Estimates for ideal, clean interfaces

{"compound": "P6/mmm YSi2(10-10) on Pm-3m PdCu3(100)", "method": "surrogate r²SCAN+rVV10", "work of interfacial separation [J/m²]": 3.07}
{"compound": "Ta6S(100) on a CsAu(110) substrate", "method": "surrogate r²SCAN+rVV10", "remark": "this method failed a lab check: work of separation", "work of interfacial separation [J/m²]": 1.32}
{"compound": "CoAl(110) on Al2O3(100) (β-gallia type)", "method": "surrogate r²SCAN+rVV10", "remark": "this method failed a lab check: a work of adhesion's change between two substrates", "work of separation (WoS) [J/m²]": 0.5}
{"compound": "I4/mmm In(001) on P2/c ZnWO4(010)", "method": "surrogate r²SCAN+rVV10", "remark": "this method failed a lab check: work of separation", "work of interfacial separation [J/m²]": 0.45}